Rough figures, taken from calculations and perturbed at random

With approximate HSE06, we obtain for the magnesium–fluorine complex (MgHf–FO) in orthorhombic HfO2 (hafnium oxide) (Pca21, no. 29) (remark: the host may rearrange around F_O–Mg_Hf(+2); a lower state of F_O–Mg_Hf(+2) may be missing; the host may rearrange around F_O–Mg_Hf(+1)) an E(2+/+) - E_VBM of 0.4 eV.